According to ML-r²SCAN, a dilute In dopant in elemental iron [P63/mmc, #194] has a heat of solution from its element of 0.9 eV.

According to ML-r²SCAN, quasi-harmonic to first order, Al4La2Pd3Sc [P-4m2, #115] has a mean linear thermal expansion at 300 K by r2SCAN of 11 10⁻⁶/K.

At the ML-r²SCAN level, bismuth disulfide [Cmc21, #36] shows a mean lattice thermal conductivity with one isotope of each element at 300 K by the Boltzmann equation in r2SCAN of 1.2 W/(m K).

At the ML-r²SCAN with HSE06 band edges level, Li on Be's site in BeO [P42/mnm] (remark: further charges may be stable) shows a transition level above valence band (0/-1) of 1.8 eV.

At the ML-r²SCAN level, As0.37Te0.35Sb0.16Bi0.12 glass (remark: a learned potential made the glass) shows a static dielectric constant of 34.

According to ML-r²SCAN, a TiSc gate electrode on Al2O3 (remark: a learned potential made the glass; this method failed a lab check) has an effective work function of 3.5 eV.

According to ML-r²SCAN+rVV10, the R-3 ZnTiO3(0001)/P-3m1 Ag2BaS2(0001) interface (remark: this method failed a lab check) has a work of separation of 1.0 J/m².

According to ML-r²SCAN+D3, Te0.54Ge0.23Sb0.23 glass (remark: a learned potential made the glass) has a formation energy of 0.0 eV/atom.